* praseodymium dodecaboride (PrB₁₂) (space group Fm3̄m): ML-DFT (r2SCAN) interband contribution to ε2 at 2 eV 4.74
* strontium hexafluorosilicate (SrSiF₆) (space group P4₂/mcm): ML-DFT (r2SCAN) basal-plane hole effective mass 4.6 m_e
* Ba2AuScO4 (space group P4/mmm): ML-DFT (r2SCAN) bandgap pressure coefficient αP -1 meV/GPa
* AsCaO₆Sb (space group Pnnm), at 300 K: ML-DFT (r2SCAN) constant-volume volumetric heat capacity ρc_v 2.38 MJ/(m³ K)